BaZnPtTe3 (Pmn21) by ML-r²SCAN -> bulk elastic modulus 35.8 GPa
LaFePtGa2 (P21/c) by ML-r²SCAN -> bulk elastic modulus 100 GPa
BaBrF (Pnma, no. 62) by ML-r²SCAN -> bulk elastic modulus 37.5 GPa
C₁₀H₁₀Cs₂O₈S₂ (Cmcm, no. 63) by ML-r²SCAN+rVV10 -> bulk elastic modulus 17.9 GPa